Estimated by a model fitted to DFT

crystal; method; remark; work of separation [J m-2]
monoclinic Ag2SiS3 (001) with a tetragonal MgF2 (100) overlayer; estimated r2SCAN+rVV10; -; 0.3
hexagonal WC (11-20) with a cubic BaNbO3 (100) overlayer; estimated r2SCAN+rVV10; -; 2.9
rhombohedral NaYS2 (10-14) with a cubic SrHg (100) overlayer; estimated r2SCAN+rVV10; this method failed a lab check: work of separation; 0.9
I4/mcm W5Si3(100) on Fm-3m HfN(100); estimated r2SCAN+rVV10; -; 2
tetragonal Pt2Si (100) with a hexagonal RhTe (10-10) overlayer; estimated r2SCAN+rVV10; -; 1.8
cubic Mo (111) with a tetragonal Zr5Te4 (110) overlayer; estimated r2SCAN+rVV10; -; 2
Pmc21 AlInN2(010) [wurtzite (10-10)] on P-3m1 Tm2O2S(0001); estimated r2SCAN+rVV10; -; 1.5
ε-TaN-type TaN (11−20) covered by Ga (010); estimated r2SCAN+rVV10; this method has passed no lab check, and failed one on pairs that react; 1.4
Pm-3m ScRh3(100) on Cmc21 K2Se3(110); estimated r2SCAN+rVV10; this method failed a lab check: work of separation; 2.1
hexagonal Ti2GaC (0001) with a cubic Pt (100) overlayer; estimated r2SCAN+rVV10; -; 6.9
P-62m Pd2Si(0001) on Pa-3 SrN2O6(111); estimated r2SCAN+rVV10; this method failed a lab check: work of separation; 0.5
cubic GaAs (100) with a cubic Y2C3 (100) overlayer; estimated r2SCAN+rVV10; this method failed a lab check: work of separation; 2.2